A fitted model's guesses for materials that may not exist (not calculations)

[ML-r²SCAN+rVV10] Y4GeSb2Se [P2/m]: plasma frequency = 2.09 eV
[ML-r2SCAN] GaCuMg11 [C2/m]: plasma frequency = 5.57 eV
[ML-r2SCAN] orthorhombic Tm3PtB [Cmcm, no. 63]: plasma frequency = 2.51 eV
[ML-r2SCAN] rhombohedral Mg4AgAu3 [R-3m, no. 166]: plasma frequency = 8.06 eV
[ML-r2SCAN] tetragonal MgScSe2 [P4/nmm, no. 129]: plasma frequency = 3.38 eV
[ML-r²SCAN+U] tetragonal Ba2LaMn2S7 [I4/mmm, no. 139]: plasma frequency = 2.30 eV
[ML-r2SCAN] orthorhombic YZr8Fe4Ag4C2 [Pmmm, no. 47]: plasma frequency = 2.29 eV
[ML-r2SCAN] hexagonal LaRu6As4 [P-6m2, no. 187]: plasma frequency = 2.98 eV
[ML-r2SCAN] Pr2Co3Si5 [Ibam]: plasma frequency = 2.57 eV
[ML-r2SCAN] trigonal Y8FeIr3Au2 [P-3, no. 147]: plasma frequency = 1.97 eV
[ML-r2SCAN] TaRuRhGa [I-4m2]: plasma frequency = 4.82 eV
[ML-r2SCAN] orthorhombic CaPd2Ag10 [Fmmm, no. 69]: plasma frequency = 5.68 eV